# Learned estimates of DFT results for possibly hypothetical materials (not calculations)

the InGaP (In fraction 0.625)/GaAsSb (Sb fraction 0.125) heterojunction, (001) orientation, at the in-plane lattice constant of GaAs was studied in ML-HSE06+SOC (remark: this method failed a lab check), where its hole barrier from the first layer into the second equals -0.63 eV. Al0.6875Ga0.3125As/Al0.375Ga0.625As0.75P0.25 on GaAs0.25P0.75(110) was studied in ML-HSE06+SOC (remark: this method failed a lab check), where its hole barrier from the first layer into the second equals -0.01 eV. the InGaAs (In fraction 0.6875)/In$_{0.8125}$Al$_{0.1875}$As$_{0.75}$Sb$_{0.25}$ heterojunction, (001) orientation, at the in-plane lattice constant of GaSb was studied in ML-HSE06+SOC (remark: this method failed a lab check), where its hole barrier from the first layer into the second equals -0.03 eV. Within ML-HSE06+SOC, GaAs0.3125Sb0.6875/In0.4375Al0.125Ga0.4375P on AlAs0.5625Sb0.4375(001) (remark: this method failed a lab check) is found to have a hole barrier from the first layer into the second of 0.87 eV.